ML-r2SCAN+rVV10 predicts that WB₂(101̄2) (P6₃/mmc) deposited on Pd₂B(110) (Pnnm), lattice match 2 (remark: this method failed a lab check) has an interfacial work of separation of 3.22 J/m². ML-r2SCAN+rVV10 gives Cr₃C₂(001) (Pnma) deposited on Au(110) (Fm3̄m), lattice match 2 (remark: this method failed a lab check) an interfacial work of separation of 3.34 J/m². ML-r2SCAN+rVV10 gives Cmce FeSi2(010) on Fm-3m Cu(111), fit 2 (remark: this method failed a lab check) an interfacial work of separation of 3.16 J/m². ML-r2SCAN+rVV10 gives TiN(100) (Fm3̄m) deposited on KF(100) (Fm3̄m) (remark: this method failed a lab check) an interfacial work of separation of 0.38 J/m². ML-r2SCAN+rVV10 gives LiZnN(110) (F4̄3m) deposited on GeTe(110) (Fm3̄m) (remark: this method failed a lab check) an interfacial work of separation of 1.04 J/m². ML-r2SCAN+rVV10 predicts that I4/mmm KrF2(112) on Pmc21 ScAlN2(110) [wurtzite (10-10)] (remark: this method failed a lab check) has an interfacial work of separation of 3.15 J/m². ML-r2SCAN+rVV10 gives In(101) (I4/mmm) deposited on InP(100) (F4̄3m) (remark: this method failed a lab check) an interfacial work of separation of 1.31 J/m². ML-r2SCAN+rVV10 predicts that RuB₂(100) (Pmmn) deposited on MgGeP₂(100) (I4̄2d) (remark: this method failed a lab check) has an interfacial work of separation of 2.13 J/m². ML-r2SCAN+rVV10 predicts that Fm-3m SrO(100) on 6H SiC(10-10) (remark: this method failed a lab check) has an interfacial work of separation of 1.73 J/m². ML-r2SCAN+rVV10 predicts that YFeO₃(001) (Pnma) deposited on CdBr₂(0001) (P6₃mc) [4H polytype] (remark: this method failed a lab check) has an interfacial work of separation of 0.31 J/m². ML-r2SCAN+rVV10 predicts that LaPb₃(110) (Pm3̄m) deposited on LaCd(110) (Pm3̄m), lattice match 3 (remark: this method failed a lab check) has an interfacial work of separation of 1.64 J/m². ML-r2SCAN+rVV10 predicts that BeO₂H₂(001) (P2₁2₁2₁) deposited on Ag₂BaGeS₄(001) (I4̄2m), lattice match 2 (remark: this method failed a lab check) has an interfacial work of separation of 0.52 J/m². ML-r2SCAN+rVV10 gives CuPN₂(101) (I4̄2d) deposited on Bi₂S₃(100) (Pnma) (remark: this method failed a lab check) an interfacial work of separation of 0.96 J/m². ML-r2SCAN+rVV10 gives I4/mmm Gd2BiO2(001) on Fm-3m MgO(100) (remark: this method failed a lab check) an interfacial work of separation of 0.46 J/m². ML-r2SCAN+rVV10 predicts that ZrMo₂(111) (Fd3̄m) deposited on Mo(110) (Im3̄m) (remark: this method failed a lab check) has an interfacial work of separation of 5.63 J/m². ML-r2SCAN+rVV10 predicts that LuNbO₄(110) (C2/c) deposited on CaZn₂As₂(101̄1) (P3̄m1) (remark: this method failed a lab check) has an interfacial work of separation of 0.94 J/m². ML-r2SCAN+rVV10 predicts that Ba₃SnO(111) (Pm3̄m) deposited on NdMg₂(110) (Fd3̄m) (remark: this method failed a lab check) has an interfacial work of separation of 1.45 J/m². ML-r2SCAN+rVV10 predicts that KCl(100) (Fm3̄m) deposited on ZnS(110) (F4̄3m) (remark: this method failed a lab check) has an interfacial work of separation of 0.22 J/m². ML-r2SCAN+rVV10 predicts that YPt₂(100) (Fd3̄m) deposited on FePt(001) (P4/mmm) (remark: this method failed a lab check) has an interfacial work of separation of 4.10 J/m². ML-r2SCAN+rVV10 gives Ta(110) (Im3̄m) deposited on LaBi(100) (Fm3̄m) (remark: this method failed a lab check) an interfacial work of separation of 2.19 J/m². ML-r2SCAN+rVV10 predicts that ScGe₂(021) (Cmcm) deposited on ZrO₂(111̄) (P2₁/c), lattice match 2 (remark: this method failed a lab check) has an interfacial work of separation of 0.97 J/m². ML-r2SCAN+rVV10 predicts that CaSnO₃(011̄2) (R3̄) deposited on RuAl₂(111) (Fddd) (remark: this method failed a lab check) has an interfacial work of separation of 2.22 J/m². ML-r2SCAN+rVV10 predicts that LiI(100) (Fm3̄m) deposited on GaAs(110) (F4̄3m) (remark: this method failed a lab check) has an interfacial work of separation of 0.31 J/m². ML-r2SCAN+rVV10 predicts that RuAl(110) (Pm3̄m) deposited on Ti₃AlN(110) (Pm3̄m), lattice match 3 (remark: this method failed a lab check) has an interfacial work of separation of 4.87 J/m².